ML-r2SCAN gives Si₇Sn₈ (P2/m) a plasma frequency ωp of 2.62 eV.
ML-r2SCAN predicts that Ga₁₂Fe₂Ag₆Ir₃Pd (Pn-3) has a plasma frequency ωp of 2.68 eV.
ML-r2SCAN+rVV10 gives SrBi₂As₂ (R-3m) a plasma frequency ωp of 3.68 eV.
ML-r2SCAN gives CaAgGe (C2/m) a plasma frequency ωp of 3.73 eV.
ML-r2SCAN gives ZrFeZn₁₁ (C2/m) a plasma frequency ωp of 2.92 eV.
ML-r2SCAN predicts that Sr₂Zr₉TePd₃O₃ (Fmmm) has a plasma frequency ωp of 2.27 eV.
ML-r2SCAN predicts that SrPd₃Au₂ (P6/mmm) has a plasma frequency ωp of 4.22 eV.
ML-r2SCAN gives BaFeCoAs₂ (I-4m2) a plasma frequency ωp of 1.75 eV.
ML-r2SCAN predicts that La₃Cu₂Sn₄ (P6₃/mmc) has a plasma frequency ωp of 2.10 eV.
ML-r2SCAN+rVV10 predicts that ZnAg₂Sn₇Te₆Se₄ (Cm) has a plasma frequency ωp of 1.44 eV.
ML-r2SCAN predicts that ZrPdHg (Pnma) has a plasma frequency ωp of 2.99 eV.
ML-r2SCAN predicts that La3Mg12Pd16Rh3Pb2 (P-6m2) has a plasma frequency ωp of 3.07 eV.